- monoclinic Sr3HgV2O9 (C2, No. 5): ML-HSE high-frequency dielectric constant 3.7
- monoclinic Ba2V3O9 (Cc, No. 9): ML-r2SCAN+U and HSE06 high-frequency dielectric constant 3.8